Surrogate-model predictions

Formula	Functional	Remark	Work of separation [J/m²]
Be(10-10) [P6<sub>3</sub>/mmc] on a Hf<sub>3</sub>AlN(001) [Cmcm] substrate	ML-estimated r²SCAN+rVV10	-	3.29
La(111)/brookite-type TiO<sub>2</sub>(110) interface	ML-estimated r²SCAN+rVV10	this method failed a lab check: a work of adhesion's change between two substrates	2.35
Imm2 Cu2SnTe3(010) on I4/mcm Mo2B(101)	ML-estimated r²SCAN+rVV10	-	2.33
Ru(0001) [P6<sub>3</sub>/mmc] on a CoGe(110) [C2/m] substrate	ML-estimated r²SCAN+rVV10	-	4.32
Pm-3m TaIr3(100) on Pm-3m TiIr3(100)	ML-estimated r²SCAN+rVV10	-	8.07
NbGe<sub>2</sub>(10-10) [P6<sub>2</sub>22] on a Rh<sub>2</sub>P(110) [Fm-3m] substrate	ML-estimated r²SCAN+rVV10	-	3.01
Ta<sub>3</sub>B<sub>2</sub>(110) [P4/mbm] on a LaZn(110) [Pm-3m] substrate	ML-estimated r²SCAN+rVV10	-	3.35
TiAl(110) [P4/mmm] on a CuAl(10-1) [C2/m] substrate	ML-estimated r²SCAN+rVV10	-	2.97
BaBiO<sub>3</sub>(10-1) [C2/m] on a TiPtGe(110) [F-43m] substrate	ML-estimated r²SCAN+rVV10	-	3.52
Gd<sub>2</sub>BiO<sub>2</sub>(101) [I4/mmm] on a Ti<sub>3</sub>AlC<sub>2</sub>(0001) [P6<sub>3</sub>/mmc] substrate	ML-estimated r²SCAN+rVV10	-	2.99
NbRu(101) [P4/mmm] on a ThSe<sub>2</sub>(100) [Pnma] substrate	ML-estimated r²SCAN+rVV10	this method failed a lab check: work of separation	1.83
P63/mmc Cr2AlC(10-10) on Cmcm KCuO2(110)	ML-estimated r²SCAN+rVV10	this method failed a lab check: work of separation	1.3
Pnma IrGe(001) on Fm-3m MgS(100)	ML-estimated r²SCAN+rVV10	this method failed a lab check: work of separation	0.72
P6222 TaGe2(10-10) on Fm-3m Rb2Se(111)	ML-estimated r²SCAN+rVV10	this method failed a lab check: work of separation	0.88
Hf<sub>5</sub>Ge<sub>3</sub>(0001) [P6<sub>3</sub>/mcm] on an Al(110) [Fm-3m] substrate	ML-estimated r²SCAN+rVV10	-	3.14
Bi<sub>2</sub>O<sub>2</sub>Se(103) [I4/mmm] on a Ge<sub>2</sub>Sb<sub>2</sub>Te<sub>5</sub>(0001) [P-3m1] substrate	ML-estimated r²SCAN+rVV10	-	0.37